According to ML-BEEF-vdW, on RPBE's structures, a (10-10)-oriented surface of Cr₄C₃Ti [No. 187] has an adsorption energy ΔE_O calculated with the BEEF-vdW functional of -1.67 eV.

According to ML-DFT (r2SCAN), DyZn2Ge2 [I4/mmm] has an electrical resistivity at 300 K of 27.8 uOhm cm.

According to ML-DFT (r2SCAN), NbN on 6H-SiC(0001) has an interface energy of -0.13 J/m^2.

At the ML-hybrid DFT (HSE06) level, a substitutional Li impurity at the Ca site (LiCa) in Ca₂TeSe [No. 156] (remark: further charges may be stable) shows a charge-state transition level (+/0) referenced to the VBM of 0.22 eV.

At the ML-DFT (r2SCAN) level, Hf16Mo3Ir4N9 [Fmmm] shows an electrical resistivity at 300 K of 44.4 uOhm cm.

At the ML-r2SCAN+rVV10 level, amorphous Si69Y21Ca10 oxynitride with 32% N (remark: a learned potential made the glass) shows a density ρ of 3.31 g/cm³.

At the ML-r2SCAN+rVV10 with HSE06 band edges level, Pnma PdSi(101) on R-3c FeBO3(10-14) (remark: this method failed a lab check) shows an n-type SBH of 1.05 eV.

According to ML-r2SCAN with HSE06 band edges, a substitutional C impurity at the Sb site (CSb) in LiSbSe₃ [No. 161] (remark: further charges may be stable) has a charge-state transition level (0/-) referenced to the VBM of 0.43 eV.

At the ML-r2SCAN+rVV10 with HSE06 band edges level, the interface between TiN(001) and CaZrO₃(001) shows an n-type SBH of 1.17 eV.

At the ML-DFT (r2SCAN) level, Cu₄Se(PSe₄)₂ [No. 62] (at a temperature of 300 K) shows an isotopically pure lattice thermal conductivity of 0.72 W/m·K.

According to ML-r2SCAN+rVV10 with HSE06 band edges, the orthorhombic InPO₄(010)/tetragonal CuGaS₂(110) interface has a hole barrier from InPO₄ into CuGaS₂ of -2.76 eV.

At the ML-DFT (PBEsol) level, KW₁₉N₃₀ [No. 38] shows a predicted band gap E_g of 0.00 eV.

At the ML-DFT (r2SCAN) level, La₃YTe₆ [No. 148] shows a CBM effective mass of 1.83 m₀.

According to ML-DFT (r2SCAN), the (10-10) surface of ZrTiVSi2 [P63/mmc] has a WF of 4.44 eV.

According to ML-r2SCAN with HSE06 band edges, a Sb-on-Ca antisite defect (SbCa) in CaMnSiSb₂As₄ [No. 167] (growth conditions most conducive to defect formation) (remark: further charges may be stable) has an energy of defect formation with the Fermi level at the gap centre of 0.85 eV.

At the ML-r2SCAN with HSE06 band edges level, the Ta₃B₄/Ga₂AsP(001) contact (remark: this method failed a lab check) shows an n-type SBH of 1.05 eV.